A fitted model's guesses (not simulated directly)

We ran ML-r²SCAN on (Ge,V)Ox-inserted amorphous SiO2/HfO2 (inserted cations: 75% Ge, 25% V) (remark: a learned potential made the glass; this method failed a lab check; the HfO2 is largely crystalline) and found that its threshold shift is -0.131 V.